# Predictions of a model fitted to DFT for known or invented materials

amorphous HfO2-ZrO2-Y2O3 (24.1 mol% ZrO2 and 4.7 mol% Y2O3, balance HfO2) by ML-r²SCAN+rVV10 (remark: a learned potential made the glass) → formation energy -3.73 eV/atom